Neural-network predictions (not first-principles results).

compound	symmetry	case	theory	remark	transition level above valence band (+1/0) [eV]
Mg₃V₂O₈	R3̄m, No. 166	Hᵢ center	ML-r²SCAN with HSE06 band edges	further charges may be stable	3.11
InAlN2	Pmc21	interstitial Li	ML-r²SCAN with HSE06 band edges	further charges may be stable	2.48
rooseveltite (BiAsO₄)	-	La_Bi center	ML-r²SCAN with HSE06 band edges	further charges may be stable	0.73
Sr2HfTiO6	R3m	interstitial H	ML-HSE	further charges may be stable	3.84
Sr4CoTaO8	Cmmm	N on O's site	ML-HSE	further charges may be stable	1.17
Ba₂ZnO₃	Pnma, No. 62	F_O center	ML-HSE	further charges may be stable	4.06
Be₂SnSiP₄	I4̄, No. 82	V_P center	ML-HSE	further charges may be stable	0.92
Ga₂Si₂O₇	P2₁/c, No. 14	Ga_Si center	ML-HSE	further charges may be stable	0.47
alpha-SrAl₂O₄	-	Si_Al center	ML-HSE	further charges may be stable	5.87
ZnO	P6₃mc, No. 186	Hᵢ center	ML-HSE	further charges may be stable	2.49
In₂WO₆	P2/c, No. 13	F_O center	ML-r²SCAN with HSE06 band edges	further charges may be stable	3.60
Ag₃NSeO₃	R3c, No. 161	Si_O center	ML-r²SCAN with HSE06 band edges	further charges may be stable	1.01